# Approximate values from a learned model for real and hypothetical materials

crystal, symmetry, theory, Weiss temperature [K]
Ba8Ni2Sb3Te3O24, P3m1, ML-r²SCAN, -24